Estimated by a model fitted to DFT

crystal & case & method & migration barrier [eV] \\
\hline
3C-SiC & migration of the chromium interstitial, charge state +2 & surrogate DFT (r2SCAN) & 3.3 \\